Calculated results with some random noise added

Formula; Symmetry; Case; Functional; Remark; Result
gold (Au); Fm-3m; hydrogen interstitial migration, fcc; approximate r²SCAN; -; migration barrier (in all three dimensions) 0.07 eV
InGaAs2; P-4m2; Hf migration by the interstitial mechanism, ordered zinc-blende, charge +2; approximate HSE06; -; migration barrier (within the (0 0 1) plane) 1.34 eV
HfO2; P21/c; Ta migration by the interstitial mechanism, monoclinic, charge +5; approximate r²SCAN; -; migration barrier (along [1 0 1]) 1.82 eV
GeO2; P42/mnm; Hf migration by the interstitial mechanism, rutile, charge +4; approximate r²SCAN; In r2SCAN a form with the displaced host atom further from the guest, or the host further rearranged, lies up to 0.7 eV below the lowest compact form; migration barrier (along [0 0 1]) 2.08 eV
lanthanum oxide (La₂O₃); P-3m1; helium interstitial migration, hexagonal, q=0; approximate r²SCAN; The lowest form's or the saddle's largest moves, in the smaller cell and then in HSE06, add up to over 0.8 Å, so HSE06's value is less sure; migration barrier (within the (0 0 1) plane) 1.4 eV
aluminum arsenide (AlAs); F-43m; lithium interstitial migration, zinc-blende, q=+1; approximate r²SCAN; -; migration barrier (in all three dimensions) 0.55 eV
Si3N4; P63/m; H migration by the interstitial mechanism, β-phase, charge -1; approximate r²SCAN; -; migration barrier (along [0 0 1]) 0.55 eV
hafnium silicate (HfSiO₄); I4₁/amd; nickel interstitial migration, zircon-type, q=+2, unpaired electrons: 2; approximate r²SCAN; -; migration barrier (along [0 0 1]) 0.99 eV
beryllium oxide (BeO); P6₃mc; gallium interstitial migration, wurtzite, q=+3; approximate r²SCAN; -; migration barrier (within the (0 0 1) plane) 2.43 eV
C; Fd-3m; vanadium migration by the interstitial mechanism, diamond-cubic, charge 0, unpaired electrons: 1; approximate r²SCAN; -; migration barrier (in all three dimensions) 1.95 eV
MoS2; P63/mmc; N migration by the interstitial mechanism, bulk 2H, charge 0, unpaired electrons: 1; approximate HSE06; -; migration barrier (within the (0 0 1) plane) 2.33 eV
yttrium fluoride (YF₃); Pnma; phosphorus interstitial migration, orthorhombic, q=+5; approximate r²SCAN; 1 of the search's elastic bands or relaxations gave no result, which could hide a lower path; migration barrier (along [0 1 0]) 2.82 eV